Estimated by a model fitted to DFT

Within ML-hybrid DFT (HSE06), the Zn_Si-N_i complex in diamond cubic Si (Fd-3m, no. 227) is found to have a pair binding energy for E_F at midgap (positive = bound) of 1.57 eV. Ta on In's site next to interstitial C in bixbyite In2O3 (Ia-3) was studied in ML-predicted hybrid DFT (HSE06), where its pair binding energy for (Ta_In–C_i)•••••• formed from Ta_In•• + C_i•••• (positive = bound) equals -2.6 eV. N on Si's site next to interstitial K in 3C-SiC (F-43m) was studied in estimated hybrid DFT (HSE06), where its pair binding energy for (N_Si–K_i)•• formed from N_Si• + K_i• (positive = bound) equals -0.15 eV. Within surrogate hybrid DFT (HSE06), a gallium-for-germanium substitution adjacent to vanadium at an interstitial site in alpha-quartz GeO2 (P3_121, no. 152) is found to have a pair binding energy for (Ga_Ge–vanadium_i)• formed from Ga_Ge′ + vanadium_i•• (positive = bound) of 2.2 eV. Within ML-predicted hybrid DFT (HSE06), the Br_O-Nb_Hf complex in m-HfO2 is found to have a pair binding energy for (Br_O–Nb_Hf)•••• formed from Br_O••• + Nb_Hf• (positive = bound) of -0.53 eV. The Ca_Zn-N_O complex in InGaZnO4 (P2/m, no. 10) (ordered arrangement of the alloy atoms) was studied in surrogate hybrid DFT (HSE06), where its pair binding energy for (Ca_Zn–N_O)•• formed from Ca_Zn× + N_O•• (positive = bound) equals 0.19 eV. Zr migration by the interstitial mechanism in Sc2O3 (Ia-3) (bixbyite, charge +4) was studied in ML-predicted DFT (r2SCAN), where its migration barrier equals 2.37 eV. A scandium-for-aluminum substitution adjacent to vanadium at an interstitial site in alpha-Al2O3 was studied in ML-predicted hybrid DFT (HSE06) (remark: shallow levels aren't counted), where its (-1/-2) double acceptor level below the conduction band equals 0.31 eV.